Estimates for ideal, clean interfaces

Formula & Functional & Remark & Work of separation W_sep [J m⁻²] \\
\hline
cubic TiIr3 (100)/monoclinic lithium orthotantalate (001) interface & surrogate r2SCAN+rVV10 & this method failed a lab check: work of separation & 1.57 \\